These calculated values have been blurred a little, so none is exact

Q: What does approximate HSE06 give for a pair made of the Mn interstitial and substitutional Au in diamond cubic Si?
A: The binding energy Eb ((Au_{Si}-Mn_{i})^• formed from Au_{Si}^× + Mn_{i}^•, positive means attraction) is 1.57 eV.

Q: What does approximate HSE06 give for a pair made of Sc substituting for Hf and Al substituting for Hf in baddeleyite-type HfO2 (remark: the host may rearrange around Al_Hf–Sc_Hf(0))?
A: The binding energy Eb (neutral pair from neutral constituents, positive means attraction) is 2.05 eV.

Task: estimate the approximate HSE06 result for Ge on In's site next to Zn on In's site in bixbyite In2O3 (Ia-3).
Answer: binding energy Eb (Fermi level at the conduction band minimum, positive means attraction) 0.45 eV